Machine-learning estimates, not calculations

| crystal | functional | remark | work of separation [J/m²] |
|---|---|---|---|
| iridium (001) in contact with calcite-structured calcium carbonate (10−14) | estimated r²SCAN+rVV10 | this method failed a lab check: a work of adhesion's change between two substrates | 0.9 |
| sodium selenide (111) [Fm-3m] covered by tin dioxide (101) [P42/mnm] | estimated r²SCAN+rVV10 | - | 0.69 |